Estimated by a model fitted to DFT

{"compound": "cubic ScS (100) deposited on cubic HfRu (110)", "method": "ML-predicted r2SCAN+rVV10", "interface separation energy [J/m^2]": 1.96}